A fitted model's guesses for possibly hypothetical materials (not simulated directly):

When C$_{12}$H$_9$BrN$_4$O [No. 2] is calculated with ML-r²SCAN+rVV10, the hole eff. mass is 7.3 m_e. We ran ML-r²SCAN with HSE06 band edges on Er$_{Sr}$ in Sr$_2$Ti$_3$O$_8$ [No. 12] (in the growth regime where the defect forms most readily) (remark: further charges may be stable) and found that its defect formation energy E^f for a mid-gap Fermi level is -1.40 eV. When the Nb$_3$Au(110) (Pm-3n)/Ca$_3$BiN(110) (Pm-3m) interface, lattice match 2 is calculated with ML-r²SCAN+rVV10 with HSE06 band edges (remark: this method failed a lab check), the electron Schottky barrier is 0.38 eV. We ran an ML model of a dielectric-dependent hybrid + spin-orbit coupling on the interface of Sr$_{0.5}$Pb$_{0.5}$Zr$_{0.5}$Sn$_{0.5}$O$_3$ with PbSn$_{0.25}$Hf$_{0.75}$O$_3$, (001) orientation, at the in-plane lattice constant of SrTiO$_3$ (remark: this method failed a lab check) and found that its CBM of PbHf$_{0.75}$Sn$_{0.25}$O$_3$ relative to Sr$_{0.5}$Pb$_{0.5}$Zr$_{0.5}$Sn$_{0.5}$O$_3$ is -1.05 eV.